Within ML-DFT-r2SCAN, the (100) facet of scandium phosphide Sc$_3$P$_2$ (C2/m) is found to have a surface energy per unit area of 1.01 J m⁻².
Rhodium substituting for tin (Rh$_{Sn}$) in lanthanum tin bismuth selenide La$_5$Sn$_2$Bi$_3$Se$_{14}$ (C2/m) was studied in ML-r2SCAN+rVV10 with HSE06 band edges (remark: further charges may be stable), where its trap level E$_t$ − E$_v$ (+1/0) equals 0.32 eV.
a W/InP(110) stack was studied in ML-DFT-r2SCAN, where its interfacial energy equals 1.61 J m⁻².
Within ML-r2SCAN and r2SCAN+rVV10, Rb2GeP2 (Ibam) is found to have an electronic contribution to the dielectric constant of 5.21.
a Pd$_2$As/GaN(0001) stack was studied in ML-DFT-r2SCAN, where its interfacial energy equals 1.38 J m⁻².
a-Ni$_{42}$B$_{27}$N$_{31}$ (2.751 g/cc) was studied in ML-r2SCAN+rVV10 (remark: a learned potential made the glass), where its per-atom formation energy equals -0.17 eV/atom.
Mn$_2$PdPt$_5$ intermetallic (Pbam) was studied in ML-DFT-r2SCAN, where its plasma energy ħω_p equals 5.15 eV.
La$_2$TaNb(SrO$_4$)$_4$(WO$_4$)$_2$ (P1) was studied in ML-HSEsol, where its formation enthalpy equals -2.61 eV/atom.
Li(110) on YF3(001) (β-YF3 structure) was studied in ML-r2SCAN+rVV10 with HSE06 band edges, where its Schottky barrier height for electrons equals 2.32 eV.
YMnF7 (P21/c) was studied in ML-r2SCAN+U, where its hole effective mass m$_h$* equals 23.5 m0.
Mg3In2S6 (R3) was studied in ML-evGW0, where its predicted band-gap energy equals 3.72 eV.
O5H10Ag2P4S2 (P2/c) was studied in ML-r2SCAN+rVV10, where its hole effective mass m$_h$* equals 2.18 m0.
Within ML-DFT-r2SCAN, a neutral Fe vacancy in Mn3Fe (Pmmm) (Fe-rich) is found to have a defect formation enthalpy ΔH$_f$ of 1.74 eV.
Within ML-DFT-HSE06, K$_4$Na$_2$Te$_6$W$_9$O$_{42}$ (P1) is found to have an electronic contribution to the dielectric constant of 3.86.
K$_4$Rb$_3$Al$_2$CoCu$_2$O$_6$ (P1) was studied in ML-r2SCAN and HSE06, where its static dielectric constant equals 8.3.
Within ML-r2SCAN0, MgBeAl$_2$Ge$_2$N$_6$ (P1) is found to have a predicted band-gap energy of 6.04 eV.
Within ML-r2SCAN+rVV10, ordered Ca$_{0.5}$Sr$_{2.5}$As$_2$ (C2/m) is found to have a modulus of rigidity (G) of 16.4 GPa.
SiAsH$_{28}$C$_{38}$N$_9$ (P2$_1$/m) was studied in ML-DFT-HSE06, where its predicted band-gap energy equals 2.06 eV.
Zn$_4$In$_3$AlP$_4$Te$_4$ (R3m) was studied in ML-DFT-r2SCAN, where its bulk modulus K equals 59 GPa.
Within ML-r2SCAN+rVV10, the (110) facet of IrOsBSeS$_2$ (Pca2$_1$) is found to have a surface energy per unit area of 1.45 J m⁻².
Sn$_3$PoSe$_2$ (P3m1) was studied in ML-r2SCAN and r2SCAN+rVV10, where its electronic contribution to the dielectric constant equals 28.4.
Pm-3m TbHg(100) on F-43m BP(110) was studied in ML-r2SCAN+rVV10 with HSE06 band edges (remark: this method failed a lab check; 4f levels left out), where its Schottky barrier height for electrons equals 1.27 eV.
the interface between Mo$_3$Sn and a-Al$_2$O$_3$ was studied in ML-DFT-r2SCAN (remark: a learned potential made the glass; this method failed a lab check), where its effective workfunction Φ$_{eff}$ equals 4.22 eV.
the interface between Fe$_3$Cd and a-SiO$_2$ was studied in ML-DFT-r2SCAN (remark: a learned potential made the glass), where its unrelaxed W$_{ad}$ equals 0.41 J m⁻².